Task: estimate the ML-r²SCAN+rVV10 result for Re (0001) bonded to LaPO4 (001) (monazite structure) (remark: this method failed a lab check).
Answer: reversible work per unit area to separate the interface into two free surfaces 1.00 J/m^2

Task: estimate the ML-r²SCAN+rVV10 with HSE06 band edges result for Al3Sc (111) bonded to YF3 (010) (β-YF3 structure).
Answer: Schottky barrier to the conduction band 3.18 eV

Q: What does ML-HSE06 with spin–orbit coupling give for the GaSb/GaSb interface, strained to InP (110) (remark: this method failed a lab check)?
A: The band offset CBM(second layer) − CBM(first layer) is 0.00 eV.

Task: estimate the ML-r2SCAN result for a (0 0 1) slab of orthorhombic magnesium iron phosphide MgFeP [Pnma, orthorhombic].
Answer: specific surface energy 1.27 J/m^2

Task: estimate the ML-r2SCAN result for the (100) surface of BaTa2O6 [Fm-3m].
Answer: ionisation energy 5.44 eV

Q: What does ML-r²SCAN+rVV10 with HSE06 band edges give for cubic GaAs (110) with a CsCl-type SmRh (100) overlayer (remark: this method failed a lab check; 4f levels left out)?
A: The Schottky barrier to the conduction band is 0.75 eV.

Q: What does ML-HSE06 with spin–orbit coupling give for the InAs/In0.25Al0.75As0.8125Sb0.1875 interface, strained to AlSb (110) (remark: this method failed a lab check)?
A: The band offset VBM(InAs) − VBM(In0.25Al0.75As0.8125Sb0.1875) is -0.01 eV.

Q: What does ML-r2SCAN give for SrCaS2 [Fd-3m]?
A: The r2SCAN electronic dielectric constant is 4.42.